Estimates from a network trained on simulations for materials that may not exist.

| Compound | Theory | Remark | Formation energy per atom [eV atom⁻¹] |
|---|---|---|---|
| amorphous In66Si34 oxide | ML-r2SCAN+rVV10 | a learned potential made the glass | -2.22 |
| amorphous Hf43B33Ta15N9 | ML-r²SCAN | a learned potential made the glass | -0.54 |
| non-crystalline AlTeSe (atomic ratio Al:Te:Se = 38:37:25) | ML-r2SCAN+rVV10 | a learned potential made the glass | -0.53 |
| non-crystalline InSbTeSe (atomic ratio In:Sb:Te:Se = 16:22:49:13) | ML-r2SCAN+rVV10 | a learned potential made the glass | -0.17 |